Compound	Theory	Shortest distance across [Å]
I-42m Ag2ZnSnS4(103) on Pbcm CaNb2O4(010)	ML-r²SCAN+rVV10	2.67